{"formula": "amorphous SiO2/HfO2 gate stack with 75% Sr–25% Ce oxide dipole layer", "xc": "ML-r2SCAN meta-GGA", "remark": "a learned potential made the glass; this method failed a lab check; the HfO2 is largely crystalline", "threshold voltage shift [V]": -0.912}
{"formula": "amorphous SiO2/HfO2 with an oxide layer of 75% La and 25% Sc", "xc": "ML-r2SCAN meta-GGA", "remark": "a learned potential made the glass; this method failed a lab check; the HfO2 is largely crystalline", "threshold voltage shift [V]": -0.540}
{"formula": "amorphous SiO2/HfO2 gate stack with 75% Gd–25% Be oxide dipole layer", "xc": "ML-r2SCAN meta-GGA", "remark": "a learned potential made the glass; this method failed a lab check; the HfO2 is largely crystalline", "threshold voltage shift [V]": -0.352}
{"formula": "amorphous SiO2/HfO2 with an oxide layer of 75% Ta and 25% Sr", "xc": "ML-r2SCAN meta-GGA", "remark": "a learned potential made the glass; this method failed a lab check; the HfO2 is largely crystalline", "threshold voltage shift [V]": -0.440}
{"formula": "amorphous SiO2/HfO2 gate stack with 75% U–25% Al oxide dipole layer", "xc": "ML-r2SCAN meta-GGA", "remark": "a learned potential made the glass; this method failed a lab check; the HfO2 is largely crystalline", "threshold voltage shift [V]": -0.115}
{"formula": "amorphous SiO2/HfO2 gate stack with 75% Ge–25% V oxide dipole layer", "xc": "ML-r2SCAN meta-GGA", "remark": "a learned potential made the glass; this method failed a lab check; the HfO2 is largely crystalline", "threshold voltage shift [V]": -0.131}
{"formula": "amorphous SiO2/HfO2 with an oxide layer of 50% Li and 50% Sr", "xc": "ML-r2SCAN meta-GGA", "remark": "a learned potential made the glass; this method failed a lab check; the HfO2 is largely crystalline", "threshold voltage shift [V]": -1.048}
{"formula": "a-SiO2/a-HfO2 interface with TmO_x interlayer (Tm dose 3.6×10¹⁴ cm⁻²)", "xc": "ML-r2SCAN meta-GGA", "remark": "a learned potential made the glass; this method failed a lab check; the HfO2 is largely crystalline", "threshold voltage shift [V]": -0.244}
{"formula": "amorphous SiO2/HfO2 gate stack with 50% Ag–50% Mg oxide dipole layer", "xc": "ML-r2SCAN meta-GGA", "remark": "a learned potential made the glass; this method failed a lab check; the HfO2 is largely crystalline", "threshold voltage shift [V]": -0.789}
{"formula": "amorphous SiO2/HfO2 gate stack with 75% Ca–25% Li oxide dipole layer", "xc": "ML-r2SCAN meta-GGA", "remark": "a learned potential made the glass; this method failed a lab check; the HfO2 is largely crystalline", "threshold voltage shift [V]": -0.874}
{"formula": "amorphous SiO2/HfO2 gate stack with 75% In–25% Y oxide dipole layer", "xc": "ML-r2SCAN meta-GGA", "remark": "a learned potential made the glass; this method failed a lab check; the HfO2 is largely crystalline", "threshold voltage shift [V]": -0.210}
{"formula": "amorphous SiO2/HfO2 gate stack with 50% Ba–50% Eu oxide dipole layer", "xc": "ML-r2SCAN meta-GGA", "remark": "a learned potential made the glass; this method failed a lab check; the HfO2 is largely crystalline", "threshold voltage shift [V]": -0.968}
{"formula": "amorphous SiO2/HfO2 with an oxide layer of 75% Ac and 25% Pa", "xc": "ML-r2SCAN meta-GGA", "remark": "a learned potential made the glass; this method failed a lab check; the HfO2 is largely crystalline", "threshold voltage shift [V]": -0.454}
{"formula": "amorphous SiO2/HfO2 gate stack with 75% Lu–25% V oxide dipole layer", "xc": "ML-r2SCAN meta-GGA", "remark": "a learned potential made the glass; this method failed a lab check; the HfO2 is largely crystalline", "threshold voltage shift [V]": -0.171}
{"formula": "amorphous SiO2/HfO2 gate stack with 75% La–25% Zr oxide dipole layer", "xc": "ML-r2SCAN meta-GGA", "remark": "a learned potential made the glass; this method failed a lab check; the HfO2 is largely crystalline", "threshold voltage shift [V]": -0.522}
{"formula": "amorphous SiO2/HfO2 gate stack with 50% P–50% W oxide dipole layer", "xc": "ML-r2SCAN meta-GGA", "remark": "a learned potential made the glass; this method failed a lab check; the HfO2 is largely crystalline", "threshold voltage shift [V]": -0.353}
{"formula": "amorphous SiO2/HfO2 with an oxide layer of 50% Eu and 50% Gd, at 3.6×10¹⁴ cations/cm²", "xc": "ML-r2SCAN meta-GGA", "remark": "a learned potential made the glass; this method failed a lab check; the HfO2 is largely crystalline", "threshold voltage shift [V]": -0.451}
{"formula": "amorphous SiO2/HfO2 gate stack with 50% Mo–50% Tm oxide dipole layer", "xc": "ML-r2SCAN meta-GGA", "remark": "a learned potential made the glass; this method failed a lab check; the HfO2 is largely crystalline", "threshold voltage shift [V]": -0.130}
{"formula": "amorphous SiO2/HfO2 gate stack with 75% U–25% Cu oxide dipole layer", "xc": "ML-r2SCAN meta-GGA", "remark": "a learned potential made the glass; this method failed a lab check; the HfO2 is largely crystalline", "threshold voltage shift [V]": -0.276}
{"formula": "amorphous SiO2/HfO2 with an oxide layer of 75% Zr and 25% Ag", "xc": "ML-r2SCAN meta-GGA", "remark": "a learned potential made the glass; this method failed a lab check; the HfO2 is largely crystalline", "threshold voltage shift [V]": -0.425}
{"formula": "amorphous SiO2/HfO2 with an oxide layer of 75% W and 25% Rb", "xc": "ML-r2SCAN meta-GGA", "remark": "a learned potential made the glass; this method failed a lab check; the HfO2 is largely crystalline", "threshold voltage shift [V]": -0.877}
{"formula": "amorphous SiO2/HfO2 gate stack with 75% Na–25% Dy oxide dipole layer", "xc": "ML-r2SCAN meta-GGA", "remark": "a learned potential made the glass; this method failed a lab check; the HfO2 is largely crystalline", "threshold voltage shift [V]": -1.351}
{"formula": "amorphous SiO2/HfO2 with an oxide layer of Cs, at 3.6×10¹⁴ cations/cm²", "xc": "ML-r2SCAN meta-GGA", "remark": "a learned potential made the glass; this method failed a lab check; the HfO2 is largely crystalline", "threshold voltage shift [V]": -2.185}
{"formula": "amorphous SiO2/HfO2 gate stack with 75% Ba–25% B oxide dipole layer", "xc": "ML-r2SCAN meta-GGA", "remark": "a learned potential made the glass; this method failed a lab check; the HfO2 is largely crystalline", "threshold voltage shift [V]": -1.221}